Surrogate-model predictions for known or invented materials (not calculations).

When a TiSi₂ contact to AlN(0001) is calculated with ML-r2SCAN, the interface energy is 2.12 J/m². When an Ag₃In contact to diamond(110) is calculated with ML-r2SCAN, the interface energy is 4.56 J/m². We ran ML-r2SCAN on an YIr₂ contact to Si(001) and found that its interface energy is -0.15 J/m². We ran ML-r2SCAN on a Ti₂Cu₃ contact to GaN(0001) and found that its interface energy is -0.30 J/m². When TiCu2Al on Ga2AsP(110) is calculated with ML-r2SCAN, the interface energy is 0.92 J/m². We ran ML-r2SCAN on a TiIr₃ contact to BAs(110) and found that its interface energy is 1.22 J/m². We ran ML-r2SCAN on a HfGe₂ contact to Si(111) and found that its interface energy is 0.72 J/m². We ran ML-r2SCAN on a Zr₂Si contact to c-BN(110) and found that its interface energy is 3.03 J/m². We ran ML-r2SCAN on a Ni₃Sb contact to α-Ga₂O₃(0001) and found that its interface energy is 1.20 J/m². When ErZn12 on GaAs(001) is calculated with ML-r2SCAN, the interface energy is 0.61 J/m². We ran ML-r2SCAN on a VPt₂ contact to CdSe(0001̄) and found that its interface energy is 1.16 J/m². We ran ML-r2SCAN on an AuSb₂ contact to ZnO(0001) and found that its interface energy is 1.11 J/m². We ran ML-r2SCAN on ZrIr3 on InAs(001) and found that its interface energy is 0.75 J/m². We ran ML-r2SCAN on a V₃Pd contact to CdSe(101̄0) and found that its interface energy is 0.74 J/m². We ran ML-r2SCAN on a Zr₃In contact to GaAs(001) and found that its interface energy is -0.49 J/m². When a Ni₃Ge contact to InGaAs₂(001) is calculated with ML-r2SCAN, the interface energy is 1.04 J/m². We ran ML-r2SCAN on a Hf₃Si₂ contact to ZnSe(001) and found that its interface energy is 0.30 J/m². We ran ML-r2SCAN on a LuB₂ contact to 4H-SiC(0001̄) and found that its interface energy is 1.18 J/m². We ran ML-r2SCAN on a CoSn₂ contact to Cd₂SeTe(110) and found that its interface energy is 0.51 J/m². When YB12 on 6H-SiC(0001) is calculated with ML-r2SCAN, the interface energy is 1.53 J/m². When a RuO₂ contact to GaN(0001) is calculated with ML-r2SCAN, the interface energy is -1.27 J/m². When an YZn₃ contact to 3C-SiC(110) is calculated with ML-r2SCAN, the interface energy is 1.99 J/m². We ran ML-r2SCAN on an Au₅Sn contact to Ge(111) and found that its interface energy is 0.23 J/m². When a ScSi contact to AlGaAs₂(110) is calculated with ML-r2SCAN, the interface energy is -0.05 J/m². We ran ML-r2SCAN on a VN contact to CdSe(0001̄) and found that its interface energy is 0.47 J/m². We ran ML-r2SCAN on a ZrGa contact to β-Ga₂O₃(001) and found that its interface energy is -0.73 J/m². When VN on CdS(10-10) is calculated with ML-r2SCAN, the interface energy is 0.56 J/m². We ran ML-r2SCAN on a Ti₂N contact to Si(110), with interfacial Pt and found that its interface energy is 0.39 J/m². We ran ML-r2SCAN on MgY on Ge(110) and found that its interface energy is -1.83 J/m². When ScPd2Ga on Ge(001) is calculated with ML-r2SCAN, the interface energy is 0.53 J/m². We ran ML-r2SCAN on a CrP₂ contact to AlP(001) and found that its interface energy is 1.46 J/m². We ran ML-r2SCAN on a La₃In contact to β-Ga₂O₃(100) and found that its interface energy is -5.21 J/m².